Properties predicted by machine learning for real and hypothetical materials (not first-principles results):

When InTiS2 (P3m1, #156) is calculated with ML-r2SCAN+rVV10, the elastic shear modulus is 23.5 GPa.